Neural-network predictions for real and hypothetical materials:

[ML-DD-RSH-CAM] Pb2NbO2(SeO3)2F [P21], F-on-O antisite defect (F_O) (remark: further charges may be stable): charge-state transition level (+1/0) referenced to the VBM = 3.8 eV
[ML-HSE06 + spin-orbit coupling] Si0.6875Ge0.1875Sn0.125/Si on GaSb(001) (remark: this method failed a lab check): conduction band offset ΔEc (positive if lower in the first layer) = -0.2 eV
[ML-r2SCANh] Y(N3)F2 [P21/m] (remark: without LO-TO splitting): maximum zone-center phonon frequency (no LO-TO splitting) = 2494 cm-1
[ML-r2SCAN+D3] a-Se-Ge-As (16 at.% Ge and 9 at.% As, balance Se) (remark: a learned potential made the glass): formation energy = -0.1 eV/atom
[ML-r2SCAN] MnBO3 [C2/m]: B0 = 157 GPa
[ML-r2SCAN] AlP(001) covered by HfOs: interface energy per unit area = 1.2 J m⁻²
[ML-r2SCAN+rVV10] cubic BaS(100)/tetragonal InGaSb2(112) [zincblende (110)] (remark: this method failed a lab check): W_sep = 0.4 J m⁻²
[ML-r2SCAN] AgAs31O32 [I4mm]: predicted energy gap = 1.5 eV
[ML-r2SCAN with hybrid band edges] Si0.8Al0.2O1.9/single-layer MoS2 (remark: a learned potential made the glass; this method failed a lab check): conduction-band offset ΔEc (insulator relative to the semiconductor) = 3.0 eV
[ML-r2SCAN+rVV10] Pd(111)/HfO2(110) (polar orthorhombic hafnia structure) stack (remark: this method failed a lab check): W_sep = 1.7 J m⁻²
[ML-r2SCAN] HfAu2Zn [Fm-3m], (331) surface: work function φ = 4.6 eV
[ML-HSE06] C3H6NNaO4(100) [P21/c], from the bulk band edges: VBM depth below vacuum = 6.6 eV